Machine-learning estimates, not calculations

silicon, interstitial Co next to interstitial H by ML-estimated HSE06 (remark: shallow levels aren't counted) => transition level for +2/0 relative to the VBM 0.06 eV
4H-SiC (space group P63mc), extra, interstitial Be atom beside S at a C site by ML-HSE06 (remark: shallow levels aren't counted) => E(+1/0) − E_VBM 2.62 eV
zinc-blende GaAs, Ba_Ga-Cl_i pair by ML-HSE06 (remark: shallow levels aren't counted) => +1/0 level relative to the VBM 0.11 eV
rhombohedral LaAlO3, Ge-on-La substitution directly beside Ba occupying one La site by ML-predicted HSE06 => binding energy, neutral complex from neutral partners 3.91 eV
alpha-quartz SiO2 (space group P3221), C on Si's site next to interstitial N by estimated HSE06 => complex binding energy for total charge +2 1.79 eV
β-Ga2O3 (space group C2/m), N on O's site next to interstitial Cl by ML-predicted HSE06 => charge-conserving binding energy for N_O(0) + Cl_i(+1) → N_O–Cl_i(+1) 0.53 eV
Al2O3 (space group R-3c), Br hopping via vacancies, corundum, on O's site, paired with a vacancy of O, charge +3 by ML-estimated r2SCAN => migration barrier 2.36 eV
bixbyite In2O3 (space group Ia-3), single Ca atom replacing In adjacent to substitutional N on the O site by ML-estimated HSE06 (remark: shallow levels aren't counted) => ε(+4/+3) − E_V 0.89 eV